The following values are all machine-learning estimates of the named functional's results, rather than calculations or measurements. Some random noise has been added.

The value we adopt for the surrogate r2SCAN segregation energy (dopant energy at the best interface site minus that inside the semiconductor) of one phosphorus atom in place of a host Ge atom at the interface of Mo3Si on Ge(110) (remark: an idealized interface) is -1.26 eV.
Going by surrogate r2SCAN, the interface segregation energy (lowest-energy interface site minus semiconductor bulk site) for an extra scandium atom between lattice sites at the buried interface of Pt (fcc)-covered Ge(111) (remark: an idealized interface) should be -3.6 eV.
This section concerns CaGe (CrB type) on Si(100) with an extra chlorine atom between lattice sites at the interface (remark: an idealized interface), whose segregation energy (final minus initial energy as the dopant leaves the semiconductor interior for the best interface site) in surrogate r2SCAN is -5.15 eV.
The surrogate r2SCAN value of the interface segregation energy (lowest-energy interface site minus semiconductor bulk site) for one fluorine atom in an interstitial position at the interface between ErBi and Si(111) (remark: an idealized interface) is -3.0 eV.
With surrogate r2SCAN, the segregation energy per atom (most stable interface position minus a position inside the semiconductor) for the Li_i defect at the Ge(110) face beneath a layer of CoSi2 (fluorite type) (remark: an idealized interface) is -0.7 eV.
Within surrogate r2SCAN, the interfacial dopant segregation energy for an interstitial hafnium atom at the Si(100) face beneath a layer of a-Hf0.5Zr0.5O1.45N0.36 (remark: an idealized interface; a learned potential made the glass) comes to -4.2 eV.
Within the surrogate r2SCAN approximation, the energy of segregation (dopant at the optimal interface site minus dopant in the semiconductor) for a single boron interstitial at the boundary between SiGe(100) and a film of Mo2C (remark: an idealized interface) takes the value about -3.4 eV.
Within surrogate r2SCAN, the dopant segregation energy (positive if the dopant prefers the semiconductor interior to every interface site) for the oxygen interstitial at the interface between LaRu2 and Ge(100) (remark: an idealized interface) comes to -2.6 eV.
The segregation energy (best interface site versus semiconductor bulk, negative values favour pile-up) that surrogate r2SCAN assigns to one tungsten atom in an interstitial position at the Si(100) face beneath a layer of TiSb (remark: an idealized interface) is about -2.5 eV.
The short answer is that the surrogate r2SCAN interfacial segregation energy for the Ni_i defect at the boundary between Si(100) and a film of a-Al2O3 (remark: an idealized interface; a learned potential made the glass) is about -0.34 eV.
